Machine-learning estimates for materials that may not exist (not first-principles results).

[ML-r²SCAN shifted to the HSE06 gap with spin–orbit coupling] Ba9U3InGa3O24 (space group P21212): long-wavelength index of refraction = 2.0